Surrogate-model predictions

At the surrogate r²SCAN+rVV10 level, Fm-3m TiN(100) on R-3m Cs2O(0001) (remark: this method failed a lab check: work of separation) shows an interfacial work of separation of 0.35 J m-2. According to surrogate r²SCAN+rVV10, Ce(001) on Nb2O5(100) (B-type pentoxide structure) (remark: this method failed a lab check: a work of adhesion's change between two substrates) has an interfacial work of separation of 2.48 J m-2. According to surrogate r²SCAN+rVV10, SrAs(101̄0)/InOF(101) has an interfacial work of separation of 1.96 J m-2. According to surrogate r²SCAN+rVV10, Pm-3m HoHg(100) on C2/m CuAl(10-1) has an interfacial work of separation of 2.98 J m-2. At the surrogate r²SCAN+rVV10 level, GdAlO₃(100)/HfSe₃(001) shows an interfacial work of separation of 0.72 J m-2. According to surrogate r²SCAN+rVV10, IrGe₄(0001)/SiC(111)B (F4̄3m) (remark: this method failed a lab check: work of separation) has an interfacial work of separation of 3.11 J m-2. At the surrogate r²SCAN+rVV10 level, TbZn(100)/Tl(0001) shows an interfacial work of separation of 2.06 J m-2. According to surrogate r²SCAN+rVV10, LaPb₃(110)/KTaO₃(110) (remark: this method failed a lab check: work of separation) has an interfacial work of separation of 1.42 J m-2. At the surrogate r²SCAN+rVV10 level, CoGe(001)/SnSe(111) (Cmcm) (remark: this method failed a lab check: work of separation) shows an interfacial work of separation of 1.9 J m-2. At the surrogate r²SCAN+rVV10 level, SrCuAs(101̄2)/RbPrSe₂(0001) shows an interfacial work of separation of 0.4 J m-2. According to surrogate r²SCAN+rVV10, Fm-3m Li2Se(110) on I-42d MgSiAs2(101) has an interfacial work of separation of 0.64 J m-2. According to surrogate r²SCAN+rVV10, IrO₂(100)/LuNiSb(110) (remark: this method failed a lab check: work of separation) has an interfacial work of separation of 3.69 J m-2.